crystal	symmetry	system	theory	remark	result
Rb3LiGa3Ge3O12(OH)	R3c	-	ML-hybrid DFT (HSE06)	-	estimated band gap 5.14 eV
Sr2CaTeO6	C2/m	v_Sr defect, in the growth limit that most favours this defect	ML-r²SCAN with HSE06 band edges	further charges may be stable	formation energy with Fermi level in mid gap 0.78 eV
Dy2Ir12As7	P-3	-	ML-r²SCAN, from the Fermi surface	-	mean plasma frequency 2.26 eV
BN	P63mc	B vacancy hopping, ion charge: 3, path: the easiest	ML-r²SCAN on a learned potential's paths	-	migration barrier 3.35 eV